Machine-learning estimates for possibly hypothetical materials.

According to ML-r²SCAN, a-W21.8Hf3.4Ca1.3O73.5 (remark: a learned potential made the glass) has a static dielectric constant of 10.8.
According to an ML model of a dielectric-dependent hybrid with spin–orbit coupling, the β-Ga0.75Al1.25O3/β-Al0.75In0.5Ga0.75O3 heterojunction, coherently strained to (−201)-oriented β-Al0.25Ga1.75O3 (remark: this method failed a lab check) has an electron barrier from the first layer into the second of -0.91 eV.
According to ML-r²SCAN, a neutral missing Fe atom in Fe7Ru intermetallic (space group #229) (Fe-rich) has a formation energy of 1.93 eV.
At the ML-r2SCAN+U and HSE06 level, praseodymium nickel zirconium oxide (Pr2NiZrO6) (space group #14) shows an electronic permittivity of 4.42.
At the ML-r2SCAN+rVV10 with HSE06 band edges level, a F self-interstitial in BaP2F12 (space group #2) (in the growth that favours it most) (remark: further charges may be stable) shows a formation energy with Fermi level in mid gap of 0.75 eV.
At the ML-r²SCAN level, SnCo3In3ZnN8 (space group #81) (remark: without LO-TO splitting) shows a highest zone-center phonon of 669 cm-1.
At the ML-r²SCAN level, Ca2Ti2Ga2Si4Pt3 (space group P-4m2) shows a formation energy of -0.84 eV/atom.
At the ML-r2SCAN+rVV10 level, LuSr2GeP (space group #2) shows a formation energy of -1.01 eV/atom.
According to ML-HSE, Ca5EuTiB5Pt3O22 (space group P21/c) has an estimated band gap of 2.31 eV.
According to ML-r²SCAN, amorphous CoHfSi alloy (atomic ratio Co:Hf:Si = 85:9:6) (remark: a learned potential made the glass; the modulus is about 15% above a fully relaxed glass's) has a Young's modulus of 156 GPa.
According to ML-r²SCAN, Nb3O4N (space group #158) has an estimated band gap of 0.00 eV.
According to ML-HSE, SbCN2Se2F6 (space group #2) has an estimated band gap of 2.30 eV.
At the ML-PBEsol with spin–orbit coupling level, PtAl2 (space group Fm-3m) shows a resistivity at 300 K of 7.1 μΩ cm.
At the ML-GGA-PBEsol level, the (1 3 0) InCuIr2Hf3Te2 surface (space group #44) shows a surface energy of 1.60 J/m2.
At the ML model of a dielectric-dependent hybrid with spin–orbit coupling level, β-Al0.75Ga1.25O3/β-Al1.25Ga0.75O3 on β-AlGaO3(010) (remark: this method failed a lab check) shows an electron barrier from the first layer into the second of 0.55 eV.
At the ML-r²SCAN level, TiB2 (space group P6/mmm) shows a mean linear thermal expansion at 300 K of 5.1 ppm/K.
According to ML-r²SCAN, the (0 0 1) face of rubidium neptunium nitride (RbNpN2) (space group #12) (from the bulk band edges) has an ionization potential of 1.72 eV.
According to ML-r2SCAN+rVV10, CaAg(010) on a NaErS2(10-14) substrate (remark: this method failed a lab check) has a work of separation of 0.70 J/m².
At the ML-r²SCAN level, Ta4SiO8 (space group Pnma) (at 300 K) shows an isotopically pure lattice thermal conductivity of 16.0 W/(m K).
At the ML-r2SCAN with hybrid band edges level, an amorphous Ni0.8B0.2O1.63N0.18 gate dielectric on 1L-MoS2 (remark: a learned potential made the glass; this method failed a lab check) shows an electron barrier of 1.57 eV.
According to ML-r²SCAN, Li3Bi3Te2O12 (space group Ia-3d) (remark: without LO-TO splitting) has a highest zone-center phonon of 735 cm-1.
According to ML-r²SCAN, the (0 0 1) face of TiMn4Pt15 intermetallic (space group #123) has a surface energy of 2.09 J/m2.
According to ML-r2SCAN+rVV10 with HSE06 band edges, an IrO2(100) contact to Bi2MoO6(100) (remark: this method failed a lab check) has an electron barrier of 0.80 eV.
At the ML-r²SCAN level, RhLaN2Si (space group #107) shows a shear modulus of 79 GPa.
According to ML-r²SCAN, the (1 0 0) Sn4Ge6Te5As20 surface (space group #87) has a surface energy of 0.30 J/m2.
At the ML-r2SCAN with HSE06 band edges level, a Rb-for-Ba substitution in barium tin oxide (space group #221) (in the growth that favours it most) (remark: further charges may be stable) shows a formation energy with Fermi level in mid gap of 1.17 eV.
According to ML-r2SCAN+rVV10 with HSE06 band edges, a ThTe(100) contact to cubic ZnS(110) (remark: this method failed a lab check) has an electron barrier of 0.91 eV.
According to ML-r2SCAN+rVV10, a-Si27.2B4.6Mg3.5O64.7 (remark: a learned potential made the glass) has a Young's modulus of 62 GPa.
At the ML-r2SCANh level, P15H4Au3O44 (space group #2) shows an electronic permittivity of 2.59.
At the ML-r²SCAN level, zirconium titanium aluminum germanide (Zr3TiAl11Ge) (space group #24) shows a bulk modulus of 111 GPa.
According to ML-r²SCAN, Y3Mg/amorphous Al2O3 (remark: a learned potential made the glass) has a unrelaxed work of separation of 3.58 J/m².
According to ML-r2SCAN+rVV10 with HSE06 band edges, LaYO3(100) with a RbI(100) overlayer has a valence offset (film less substrate) of -0.16 eV.